According to ML-r2SCAN+U+rVV10, GaFeH5O3F (Immm) (remark: without LO-TO splitting) has a highest zone-center phonon of 3775 cm⁻¹.
At the ML-DFT (r2SCAN) level, Sr5Ga6O14 (Cmc21) (remark: without LO-TO splitting) shows a highest zone-center phonon of 764 cm⁻¹.
According to ML-DFT (r2SCAN), KSrGePO6 (Cm) (remark: without LO-TO splitting) has a highest zone-center phonon of 1076 cm⁻¹.
At the ML-DFT (r2SCAN) level, Mn2SiB2 (Cmmm, no. 65) (remark: without LO-TO splitting) shows a highest zone-center phonon of 900 cm⁻¹.
At the ML-r2SCAN+U+rVV10 level, VF3·2H2O (P21/c) (remark: without LO-TO splitting) shows a highest zone-center phonon of 3589 cm⁻¹.
According to ML-DFT (r2SCAN), Ba2SbScO6 (P21, no. 4) (remark: without LO-TO splitting) has a highest zone-center phonon of 756 cm⁻¹.
According to ML-r2SCAN+U, KRaUO4 (I4mm) (remark: without LO-TO splitting) has a highest zone-center phonon of 575 cm⁻¹.
According to ML-DFT (r2SCAN), Nd6U2Br3O12F3 (P63/m) (remark: without LO-TO splitting) has a highest zone-center phonon of 748 cm⁻¹.
At the ML-PBEsol+U level, MgMnAs2O7 (P1, no. 1) (remark: without LO-TO splitting) shows a highest zone-center phonon of 892 cm⁻¹.
At the ML-DFT (r2SCAN) level, Tm2CdTe4 (Fd-3m, no. 227) (remark: without LO-TO splitting) shows a highest zone-center phonon of 173 cm⁻¹.
At the ML-r2SCAN+rVV10 level, K2RbPaSe4 (P2/m) (remark: without LO-TO splitting) shows a highest zone-center phonon of 213 cm⁻¹.
According to ML-DFT (r2SCAN), BaBiO(PO4) (P-1, no. 2) (remark: without LO-TO splitting) has a highest zone-center phonon of 1055 cm⁻¹.
At the ML-DFT (r2SCAN) level, Ra2InPaO6 (Fm-3m, no. 225) (remark: without LO-TO splitting) shows a highest zone-center phonon of 729 cm⁻¹.
At the ML-r2SCAN+rVV10 level, ordered Sn0.5Ge0.5S (Pmc21, no. 26) (remark: without LO-TO splitting) shows a highest zone-center phonon of 325 cm⁻¹.
According to ML-DFT (r2SCAN), LaThSiO4N (P21/c, no. 14) (remark: without LO-TO splitting) has a highest zone-center phonon of 952 cm⁻¹.
At the ML-DFT (r2SCAN) level, CaCuP2O7 (P21/c, no. 14) (remark: without LO-TO splitting) shows a highest zone-center phonon of 1210 cm⁻¹.
According to ML-DFT (r2SCAN), BiP3O8 (Pn-3m) (remark: without LO-TO splitting) has a highest zone-center phonon of 1308 cm⁻¹.
According to ML-hybrid DFT (HSE06), Ca2Bi4MoO11 (Pm, no. 6) (remark: without LO-TO splitting) has a highest zone-center phonon of 829 cm⁻¹.
According to ML-DFT (r2SCAN), Th2P3S (Pmma, no. 51) (remark: without LO-TO splitting) has a highest zone-center phonon of 383 cm⁻¹.
According to ML-DFT (r2SCAN), Y3RuO6 (R-3) (remark: without LO-TO splitting) has a highest zone-center phonon of 645 cm⁻¹.
At the ML-r2SCAN+U level, TaNbCd4F12 (P21) (remark: without LO-TO splitting) shows a highest zone-center phonon of 624 cm⁻¹.
At the ML-r2SCAN0 level, Pt3Br2Cl4 (P3m1) (remark: without LO-TO splitting) shows a highest zone-center phonon of 346 cm⁻¹.
At the ML-DFT (r2SCAN) level, BaSi7N10 (Cc, no. 9) (remark: without LO-TO splitting) shows a highest zone-center phonon of 1179 cm⁻¹.
At the ML-r2SCAN+rVV10 level, Li9PmAg3I3Br12 (Pmn21, no. 31) (remark: without LO-TO splitting) shows a highest zone-center phonon of 362 cm⁻¹.
At the ML-DFT (r2SCAN) level, W7Ru (Im-3m, no. 229) (remark: without LO-TO splitting) shows a highest zone-center phonon of 224 cm⁻¹.
According to ML-DFT (r2SCAN), Sr3InCl3F6 (P63/m, no. 176) (remark: without LO-TO splitting) has a highest zone-center phonon of 454 cm⁻¹.
According to ML-DFT (r2SCAN), Zn2P2S7 (C2) (remark: without LO-TO splitting) has a highest zone-center phonon of 589 cm⁻¹.
According to ML-r2SCAN+rVV10, Ca2PdBr6 (P21/c, no. 14) (remark: without LO-TO splitting) has a highest zone-center phonon of 243 cm⁻¹.
According to ML-DFT (r2SCAN), PrAuGe (P63mc, no. 186) (remark: without LO-TO splitting) has a highest zone-center phonon of 190 cm⁻¹.
At the ML-DFT (r2SCAN) level, KCrP2S7 (C2) (remark: without LO-TO splitting) shows a highest zone-center phonon of 606 cm⁻¹.
According to ML-r2SCAN+U, LiCuZnMn3O8 (P213, no. 198) (remark: without LO-TO splitting) has a highest zone-center phonon of 672 cm⁻¹.
At the ML-PBEsol+U level, CaCuO2 (P4/mmm, no. 123) (remark: without LO-TO splitting) shows a highest zone-center phonon of 556 cm⁻¹.